Surrogate-model predictions for materials that may not exist (not simulated directly):

[ML-r2SCAN+D3] amorphous As-Te-Si (27 at.% Te and 8 at.% Si, balance As) (remark: a learned potential made the glass): estimated gap without tail states = 1.18 eV